These calculated values have been blurred a little, so none is exact

| compound | symmetry | case | theory | remark | result |
|---|---|---|---|---|---|
| monoclinic gallium(III) oxide | - | Ge–Ca complex (Ge_Ga–Ca_Ga) | approximate HSE06 hybrid DFT | - | E_bind for Fermi energy at the conduction band edge (positive = bound) 0.54 eV |
| α-quartz germania | P3_121 | vacancy–Si complex (V_Ge–Si_Ge) | approximate HSE06 hybrid DFT | the host may rearrange around Si_Ge–v_Ge(-2); Si_Ge–v_Ge can rearrange into a lower defect; v_Ge can rearrange into a lower defect | E_bind for Si_Ge^{0} + V_Ge^{2-} -> (Si_Ge-V_Ge)^{2-} (positive = bound) -0.43 eV |